| crystal | symmetry | theory | mean linear thermal expansion at 300 K [ppm/K] |
|---|---|---|---|
| Ac2HPO2 | Imm2 | ML-r2SCAN | 9 |
| La6Mg4Zr4Rh9C8 | P31m | ML-r2SCAN | 8 |